Crystal	Space group	Method	Absorptive part of the interband relative permittivity at 1 eV
Mo3CrSi8	P4/mmm	ML-r²SCAN	9.3
hexagonal Pt₃PdCaB	No. 191	ML-r²SCAN	37.4
trigonal Ti₈Ga₂C₃Rh₃	No. 164	ML-r²SCAN	40.9
triclinic AgMnZr₁₅Te₁₄	No. 2	ML-r2SCAN+rVV10	20.9